Properties predicted by machine learning for possibly hypothetical materials (not first-principles results)

With ML-r2SCAN+rVV10, we obtain for C5H10RbO6 (P21) a mean electron mass of 7.5 electron masses.